Estimates, from a fitted model

Columns: ML-estimated thermal conductivity [W/(m K)]; ML-estimated melting point [kelvin]
TiFe2SiO6: 2.91 1559
LiPdF5: 2.29 647
CoZr2O5: 3.54 2160
Ca0.28Fe0.72O: 4.62 1673
NbCu3Se0.9S3.1: 2.99 1378
MoF4: 4.05 663
YH8O2Cl7: 1.02 388
TbGdO3: 2.25 2456
PGeRu: 9.0 1471
In3Ho5O12: 6.5 2363
TiZrSb: 16.3 2099
Eu5In2P6: 1.86 1582
CaGa2GeS6: 1.25 1189
YCrS2Se: 2.70 1575
KGaTe2: 1.27 1040
Li0.3Tl2Ag0.7I3: 0.234 627